Estimates, from a fitted model

Columns: ML-estimated highest Γ-point phonon frequency [cm⁻¹]; ML-estimated Young's modulus [GPa]; ML-estimated thermal conductivity [W m⁻¹ K⁻¹]; ML-estimated hardness [HV]; ML-estimated bulk modulus [gigapascals]
hexagonal GeLi2O11P (P63, no. 173) is 1200 52 2.11 294 41
SrMgWC2O9 is 1500 90 2.10 451 70
rhombohedral F6MgPt (R-3, no. 148) is 630 66 3.46 407 32
Cl2La3Ta3 is 250 75 7.1 281 67
Br3F17Ni is 700 22.3 1.23 136 14
In4O9P2 is 1000 83 2.96 550 80
CaCs3F9Ni2 is 500 65 1.58 230 46
B2C2Hg is 1500 163 27.4 993 100
Br2H2O7Pb is 1700 29.5 0.93 149 23
N18H4Ba12In is 2200 55 1.55 301 45
HgBr0.98Cl0.02 is 230 19.0 0.473 25.3 16
As4Br2O5 is 780 30.9 1.71 141 18
I9K3V2 is 240 16.1 0.54 82 13
N12Zr is 2500 22.9 2.78 160 14
Y2Cr0.37Ga0.63SbO7 is 800 225 2.23 1267 190
Fe2Ge8HgTl8 is 250 54 5.6 188 56
Mn3Cu2Ni2WO10 is 720 139 2.46 703 150
Ag2Se3Te is 220 27.7 0.431 123 28
Ag3S5SbZn is 370 42.8 0.395 179 48
CaF3Na is 420 78 3.66 124 57
TiO1.8S0.2 is 750 190 3.28 784 170
BaV4O11 (P6322) is 1000 78 1.62 560 66
AuKTe5 is 180 25.9 0.63 103 20
Co2PtRb2 is 340 24.5 8.0 161 22
BCl3O9 is 1300 22.0 2.57 164 14
Fe0.7091Cr0.3818Al1.908O4 (Fd-3m) is 810 240 5.6 1409 210
CCsI3 is 630 12.2 0.57 74 9
hexagonal C2CuRh (P-6m2, no. 187) is 1100 184 19.6 885 180
I6Li2W is 270 20.2 1.03 101 15
O8Rb3Y is 910 36.3 0.99 182 34
Cl2O5 is 1200 18.0 2.20 107 11
KTbO2 is 460 132 4.68 410 90